Output of a DFT surrogate for possibly hypothetical materials (not calculations).

* orthorhombic potassium tetrathioantimonate (space group Pnma), neutral S monovacancy (V_{S}), in the sulfur-rich limit: ML-DFT-r2SCAN energy of formation 0.97 eV
* tetragonal RhPt₃Bi₈ (space group P4mm), neutral Bi monovacancy (V_{Bi}), in the bismuth-rich limit: ML-DFT-r2SCAN energy of formation 1.59 eV
* monoclinic Na₃CdRh₈O₁₆ (space group Pm), neutral O monovacancy (V_{O}), in the oxygen-rich limit: ML-DFT-r2SCAN energy of formation 2.53 eV
* triclinic Hf₁₁S₁₂ (space group P1̄), neutral S monovacancy (V_{S}), in the sulfur-rich limit: ML-DFT-r2SCAN energy of formation 3.86 eV
* rhombohedral Li₂MgZr₂N₄ (space group R3̄m), neutral N monovacancy (V_{N}), in the nitrogen-rich limit: ML-DFT-r2SCAN energy of formation 4.00 eV
* CsMo2Cd3 (space group P6/mmm), neutral Cs vacancy, Cs-rich: ML-DFT-r2SCAN energy of formation 1.21 eV
* monoclinic BaGaAlO₄ (space group C2), neutral O monovacancy (V_{O}), in the oxygen-rich limit: ML-DFT-r2SCAN energy of formation 4.71 eV
* tetragonal MnCu (space group P4/mmm), neutral Cu monovacancy (V_{Cu}), in the copper-rich limit: ML-DFT-r2SCAN energy of formation 1.36 eV
* triclinic Y₂Cu(NO₄)₂(TeO₃)₂ (space group P1̄), neutral O monovacancy (V_{O}), in the oxygen-rich limit: ML-DFT-r2SCAN energy of formation 1.65 eV
* tetragonal Be₄CeSe₄ (space group P4/nbm), neutral Se monovacancy (V_{Se}), in the selenium-rich limit: ML-DFT-r2SCAN energy of formation 4.23 eV
* monoclinic KSc₂₄Te₂₇ (space group C2/m), neutral Te monovacancy (V_{Te}), in the tellurium-rich limit: ML-r2SCAN+rVV10 energy of formation 3.80 eV
* cubic Zr₃NbC₄ (space group Pm3̄m), neutral C monovacancy (V_{C}), in the carbon-rich limit: ML-DFT-r2SCAN energy of formation 0.49 eV